ML-r2SCAN+U predicts that FeGeO(BO3) (space group Pnma) (at 300 K) has an isotopically pure lattice thermal conductivity of 4.5 W/mK. ML-r2SCAN meta-GGA gives monoclinic Rb5PtO6 (space group C2/m) an electron effective mass m* of 16.1 m₀. ML-r2SCAN meta-GGA gives hexagonal YGe2 (space group P6/mmm) an average linear thermal expansion coefficient at 300 K of 21.3 ppm/°C. ML-HSE06 + SOC gives the junction between GaP0.125As0.875 and GaSb0.375As0.625 grown on GaAs(001) (remark: this method failed a lab check) a barrier height for electrons going from the first layer to the second layer of 0.04 eV. ML-HSE06 hybrid DFT predicts that orthorhombic Sr2Mg4In14Ag5Pd10 (space group Imm2) has a predicted bandgap of 0.00 eV. ML-r2SCAN meta-GGA gives the MgIn/ZnO(0001) interface an interface energy E_int of -3.75 J/m2. ML-r2SCAN meta-GGA predicts that triclinic SrGa2(SeO3)4 (space group P-1) has a formation energy from the elements of -1.48 eV atom⁻¹. ML-r2SCAN meta-GGA gives monoclinic strontium yttrium tantalate (Sr2YTaO6) (space group C2/m) an effective mass (holes) of 3.21 m₀. ML-r2SCAN+rVV10 with HSE06 band edges gives TiN(001)/LaGaO3(010) an electron injection barrier of 1.81 eV. ML-r2SCAN with HSE06 band edges gives the ScPt/InAlAs2(110) interface (remark: this method failed a lab check) an electron injection barrier of 0.39 eV. ML-r2SCAN meta-GGA gives Al8Ir5Rh10Au3N4 (space group C2) a bulk modulus of 234 GPa. ML-r2SCAN meta-GGA gives the orthorhombic Hf5Zr10B6 (110) surface (space group Cmmm) a specific surface energy of 2.06 J/m2.